Neural-network predictions (not simulated directly):

At the ML-r2SCAN+rVV10 level, the (112̄1) facet of NiY₂Sb₂ (space group P6₃/mmc) shows a surface energy per unit area of 1.2 J/m².
According to ML-r2SCAN+rVV10, the (101̄1) facet of CaTiCl₆ (space group R3) has a surface energy per unit area of 0.3 J/m².
According to ML-r²SCAN, the (112) facet of FeHo₂BaS₅ (space group I4/mcm) has a surface energy per unit area of 0.6 J/m².
At the ML-r2SCAN+rVV10 level, the (011) surface of Ag16Sn7RuTe8Se16 (space group P1) shows a surface energy per unit area of 0.4 J/m².
According to ML-r²SCAN, the (101̄0) facet of MnCo₆N₃ (space group P6₃) has a surface energy per unit area of 1.5 J/m².
At the ML-r²SCAN level, the (001) facet of Sn₄Co₄ScGe₂ (space group I4̄2m) shows a surface energy per unit area of 1.1 J/m².
At the ML-r²SCAN level, the (100) facet of GaP (space group F4̄3m) shows a surface energy per unit area of 1.3 J/m².
According to ML-r²SCAN, the (112) surface of Y2Pt3CuAl4 (space group P-4m2) has a surface energy per unit area of 1.4 J/m².
According to ML-r²SCAN, the (001) facet of W₂Ca₆CsN₁₁ (space group P1̄) has a surface energy per unit area of 0.5 J/m².
According to ML-r²SCAN, the (111) facet of TaZrTe₂ (space group P2₁/c) has a surface energy per unit area of 0.5 J/m².
According to ML-r2SCAN+D4, the (100) facet of HfTe₅ (space group Pmmn) has a surface energy per unit area of 0.2 J/m².
According to ML-r2SCAN+rVV10, the (112̄) facet of KNa₅C₆O₁₂ (space group P1̄) has a surface energy per unit area of 0.4 J/m².